Estimates, from a fitted model

Columns: ML-estimated energy gap [eV]; ML-estimated bulk modulus [GPa]; ML-estimated thermal conductivity κ [W/(m K)]
Si3BCl2, 1.9 29.4 6.4
FeInSe3, 0.9 36.9 1.87
SrB4IrO9, 2.9 121 3.58
PS2, 3.1 13.0 4.19
RbGaSe2O6, 5.0 35.2 1.76
La10Te14O, 1.1 54 0.91
RbZr6I14, 0.9 20.5 1.03
La3Mg2Ta9SiO31, 4.2 173 1.71
Yb2PbS4, 1.7 65 1.24
Ca2.85Sr0.15Al2O7 (I4/mmm), 5.3 150 3.78
BaHfTe3, 0.47 43.3 0.55
Mg0.06Zn0.94Nd2O4, 4.3 131 2.38
Bi1.9Cr0.1Se3, 0.42 39.1 0.78
Cs2AgBi0.7Sb0.3Br6, 2.1 23.4 0.338
Cd3Ge3B2O12 (Ia-3d, #230), 4.2 143 3.27
K1.54Cu0.9Ge7.1O16, 3.3 72 3.45
Li3Ba3Cd6Sb7, 0.45 37.0 1.28
Rb2In2GeSe6, 2.2 18.1 0.67
Cs2Sn0.97In0.03Cl5.97, 4.5 9.8 0.82
Al4Se3, 1.6 45.2 2.00
CoEu2O6Ru, 0.9 168 3.42
TiSb25O39, 3.1 35.5 1.73
Ca5Nb4O15, 4.1 135 1.93
In2Fe0.8Al3.2O9, 3.1 207 5.9
GaSbS2O, 2.5 29.1 1.83
Ag2PbSnSe4, 0.74 42.1 0.329
Te2SbMn2, 0.9 32.4 1.37
Ag2Te2O7, 1.8 90 3.29
C7INCl4, 2.4 10.2 1.82
Na2Ga1.94Y0.06GeS6 (Fdd2, #43), 3.3 27.4 1.28
Cs0.92Rb0.08VO3, 3.0 25.7 1.36
Sr0.92Ba0.08Ta2Bi2O9, 4.1 93 1.37